# Values estimated by a neural network for known or invented materials (not first-principles results)

MgTa$_3$O$_8$ [Cm] / ML-DFT (r2SCAN) / elastic stiffness C66 49.5 GPa
Mg8Si3 [C2/m] / ML-DFT (r2SCAN) / elastic stiffness C66 29.9 GPa
Ca2Rh4GaBi3 [P-4m2] / ML-DFT (r2SCAN) / elastic stiffness C66 25.2 GPa
Cs3KTi8O18 [C2] / ML-DFT (r2SCAN) / elastic stiffness C66 27.9 GPa
KAsO3NH3 [P21/c] / ML-DFT (r2SCAN) / elastic stiffness C66 16.5 GPa
Sc$_5$Cu$_4$Zn [P4/mmm] / ML-DFT (r2SCAN) / elastic stiffness C66 57.8 GPa
Gd2ZrRu3Ge3 [Amm2] / ML-DFT (r2SCAN) / elastic stiffness C66 102.8 GPa
MgNb6Zn2 [P-1] / ML-DFT (r2SCAN) / elastic stiffness C66 48.2 GPa
Ca$_2$Ti$_3$Zn$_2$ [C2/m] / ML-DFT (r2SCAN) / elastic stiffness C66 33.6 GPa
C$_7$H$_7$BrS$_6$Zn [C2/c] / ML-r2SCAN+rVV10 / elastic stiffness C66 5.5 GPa
C$_{14}$H$_{14}$MnN$_{10}$ [P-1] / ML-r2SCAN+rVV10 / elastic stiffness C66 6.3 GPa
La$_6$CSc$_3$Cl$_2$ [I4mm] / ML-DFT (r2SCAN) / elastic stiffness C66 25.7 GPa
CaCo$_2$SiC [Cmcm] / ML-DFT (r2SCAN) / elastic stiffness C66 84.8 GPa
Ca$_5$Lu$_2$Sc$_4$TeSe$_{16}$ [C2/m] / ML-r2SCAN+rVV10 / elastic stiffness C66 27.2 GPa
Ac$_3$Ti$_8$Al$_3$Cd$_4$Ru$_9$N$_6$ [Cmcm] / ML-DFT (r2SCAN) / elastic stiffness C66 79.0 GPa
sodium zinc arsenate (NaZnAsO$_4$) [Pnma] / ML-r2SCAN+U / elastic stiffness C66 35.6 GPa
La$_2$Co$_5$Al$_5$ [Pmmm] / ML-DFT (r2SCAN) / elastic stiffness C66 66.2 GPa
ThRhC$_2$ [Amm2] / ML-DFT (r2SCAN) / elastic stiffness C66 70.3 GPa
V$_2$NiIr$_5$ [I4/mmm] / ML-DFT (r2SCAN) / elastic stiffness C66 216.1 GPa
TiV$_3$B$_4$ [Pmm2] / ML-DFT (r2SCAN) / elastic stiffness C66 255.0 GPa
Ta2Rh2GaSb [I-42d] / ML-DFT (r2SCAN) / elastic stiffness C66 87.5 GPa
Na$_2$HgIn [Cmcm] / ML-DFT (r2SCAN) / elastic stiffness C66 10.6 GPa
LaNi$_2$Ga$_5$ [Immm] / ML-DFT (r2SCAN) / elastic stiffness C66 68.3 GPa
RbYP$_2$S$_6$ [P-1] / ML-DFT (r2SCAN) / elastic stiffness C66 13.7 GPa